At the ML-r2SCAN+rVV10 level, bilayer CdAl2Se4 (remark: this method failed a lab check) shows a separation work of 0.257 J/m2.
According to ML-r2SCAN+rVV10, bilayer NbNiTe5 (remark: this method failed a lab check) has a separation work of 0.351 J/m2.
At the ML-r2SCAN+rVV10 level, bilayer Nb4Co2PdS12 (remark: this method failed a lab check) shows a separation work of 0.348 J/m2.
At the ML-r2SCAN+rVV10 level, bilayer BiCl3 (remark: this method failed a lab check) shows a separation work of 0.192 J/m2.
According to ML-r2SCAN+rVV10, bilayer Na2RhS4 (remark: this method failed a lab check) has a separation work of 0.344 J/m2.
At the ML-r2SCAN+rVV10 level, bilayer Pb5S2I6 (remark: this method failed a lab check) shows a separation work of 0.220 J/m2.
According to ML-r2SCAN+rVV10, bilayer SnTe (remark: this method failed a lab check) has a separation work of 0.387 J/m2.
According to ML-r2SCAN+rVV10, bilayer ZrI2 (remark: this method failed a lab check) has a separation work of 0.250 J/m2.